ML estimates for known or invented materials.

| formula | symmetry | theory | result |
|---|---|---|---|
| amorphous Ge21As5Se74 | - | an ML model of a learned potential | dens. 3.95 g/cc |
| cubic MgPt4Zn | F-43m | ML-r2SCAN meta-GGA | incompressibility 183 GPa |